At the ML-r²SCAN+rVV10 with HSE06 band edges level, a P63mc CdS(10-10)/Fd-3m ZnAl2O4(100) heterostructure shows a valence-band edge of CdS above that of ZnAl2O4 of 1.91 eV.